Estimates, from a fitted model

Chapter 3 focuses on Li3Ca3AlP4, with an ML-estimated band gap of 2.4 eV. A: Rb3AgS2 has an ML-estimated bandgap of 2.5 electron volts.